| compound | theory | remark | valence band offset (first layer relative to the second layer) [eV] |
|---|---|---|---|
| interface of Sr0.5Ca0.5SnO3 with PbHfO3 on a (001) BaSnO3 substrate | an ML model of a dielectric-dependent hybrid+SOC | this method failed a lab check | -1.34 |
| interface of β-Al0.5In0.25Ga1.25O3 with β-Al1.5In0.25Ga0.25O3 on a (010) β-Al0.5Ga1.5O3 substrate | an ML model of a dielectric-dependent hybrid+SOC | this method failed a lab check | 0.31 |
| KTaO3/AgSbO3 on Sr0.5Pb0.5Ti0.75Ge0.25O3(001) | an ML model of a dielectric-dependent hybrid+SOC | this method failed a lab check | -0.86 |
| interface of β-(Lu0.125Sc0.875)2O3 with β-(Al0.25Ga0.75)2O3 on a (−201) β-AlGaO3 substrate | an ML model of a dielectric-dependent hybrid+SOC | this method failed a lab check | 0.34 |
| interface of La0.5Y0.5Al0.75Sc0.25O3 with LaGaO3 on a (001) PbZr0.5Sn0.5O3 substrate | an ML model of a dielectric-dependent hybrid+SOC | this method failed a lab check | -0.09 |
| interface of KTa0.5Sb0.5O3 with SrHf0.25Sn0.75O3 on a (001) SrTiO3 substrate | an ML model of a dielectric-dependent hybrid+SOC | this method failed a lab check | -0.06 |
| interface of K0.5Ag0.5NbO3 with LaScO3 on a (001) NdYO3 substrate | an ML model of a dielectric-dependent hybrid+SOC | this method failed a lab check | 0.49 |
| interface of NaTa0.25Sb0.75O3 with LaAl0.25Ga0.75O3 on a (001) KTaO3 substrate | an ML model of a dielectric-dependent hybrid+SOC | this method failed a lab check | -0.58 |